## amorphous zirconium silicon aluminum oxynitride (Si/(Zr+Si+Al) = 0.32, Al/(Zr+Si+Al) = 0.14, N/(N+O) = 0.5)
ML-r2SCAN with HSE06's shift results
remark: a learned potential made the glass; this method failed a lab check
predicted Tauc optical gap: 3.46 eV